Approximate values from a learned model (not first-principles results).

Calculations on Cs2CuF4 [Cmmm] with ML-r2SCAN meta-GGA yield a hole mass of 11.6 m_e.